Surrogate-model predictions

* α-GaN, Sn_Ga-Li_i complex: ML-HSE06 (remark: shallow levels aren't counted) +2/0 thermodynamic level (from VBM) 3.04 eV
* silicon, zinc substituting for silicon next to a Fe_i interstitial: surrogate HSE06 neutral binding energy 1.72 eV